Estimates for ideal, clean interfaces

| Compound | Functional | Remark | Interfacial cleavage energy [J/m²] |
|---|---|---|---|
| La(111) on YB6(111) (calcium hexaboride structure) | estimated r2SCAN+rVV10 | this method has passed no lab check, and failed one on pairs that react | 2.06 |